Machine-learning estimates, not calculations

| compound | method | remark | W_sep [J/m²] |
|---|---|---|---|
| Fm-3m Au(110) on I-42d AgGaS2(101) | ML-predicted r2SCAN+rVV10 | this method failed a lab check: work of separation | 1.19 |
| tetragonal TiAl(001) on top of cubic ZrC(100) | ML-predicted r2SCAN+rVV10 | - | 3.39 |
| orthorhombic IrGe(011) on top of cubic SrO(100) | ML-predicted r2SCAN+rVV10 | this method failed a lab check: work of separation | 1.35 |
| cubic SrHg(110) on top of monoclinic Pt3Si(110) | ML-predicted r2SCAN+rVV10 | - | 2.59 |
| C2/m Pt3Si(10-1) on Pnma LaCrO3(100) | ML-predicted r2SCAN+rVV10 | this method failed a lab check: work of separation | 1.99 |
| Fd-3m Bi2Ru2O7(111) on P63mc ZnS(10-10) [4H polytype] | ML-predicted r2SCAN+rVV10 | this method failed a lab check: work of separation | 1.06 |
| AgMg(110) on a RuB2(110) (ruthenium diboride structure) substrate | ML-predicted r2SCAN+rVV10 | this method has passed no lab check, and failed one on pairs that react | 2.75 |
| cubic MgPd(111) on top of cubic BAs(111)B | ML-predicted r2SCAN+rVV10 | this method failed a lab check: work of separation | 2.68 |
| hexagonal WC(10-11) on top of AuCu3-type TmIn3(110) | ML-predicted r2SCAN+rVV10 | - | 2.71 |
| cubic SrS(100) on top of orthorhombic CaCl2(010) | ML-predicted r2SCAN+rVV10 | - | 0.52 |
| tetragonal MoSi2(101) on top of trigonal HfS2(0001) | ML-predicted r2SCAN+rVV10 | this method failed a lab check: work of separation | 0.43 |
| I4/mcm Hf2Ge(112) on Fd-3m LaPt2(111) | ML-predicted r2SCAN+rVV10 | - | 3.68 |
| orthorhombic BaPd(010) on top of cubic KCl(100) | ML-predicted r2SCAN+rVV10 | this method failed a lab check: work of separation | 0.47 |
| fcc Ag(100) on top of cubic SrPd2(100) | ML-predicted r2SCAN+rVV10 | - | 2.31 |
| rhombohedral B6As(10-11) on top of cubic Ar(110) | ML-predicted r2SCAN+rVV10 | - | 0.21 |
| Pnma Nb2C(201) on Cmcm VB(010) | ML-predicted r2SCAN+rVV10 | - | 5.79 |
| hexagonal TaSi2(10-10) on top of scheelite-type CaZnF4(101) | ML-predicted r2SCAN+rVV10 | this method failed a lab check: work of separation | 1.68 |
| rhombohedral NaHoS2(10-14) on top of tetragonal LiOH(001) | ML-predicted r2SCAN+rVV10 | - | 0.45 |
| rhombohedral B13C2(0001) on top of hexagonal LaGa2(0001) | ML-predicted r2SCAN+rVV10 | - | 3 |
| fcc Rh(110) on top of tetragonal BaMoO4(112) | ML-predicted r2SCAN+rVV10 | this method failed a lab check: work of separation | 1.17 |
| B2 HoRh(111) on top of cubic SrF2(110) | ML-predicted r2SCAN+rVV10 | this method failed a lab check: work of separation | 1 |
| orthorhombic Pd3B(110) on top of hexagonal Hf2S(10-12) | ML-predicted r2SCAN+rVV10 | - | 3.96 |
| cubic BaSnO3(100) on top of cubic C(111) | ML-predicted r2SCAN+rVV10 | - | 3.15 |
| orthorhombic Ru2Si(010) on top of fcc Pd(111) | ML-predicted r2SCAN+rVV10 | - | 4.39 |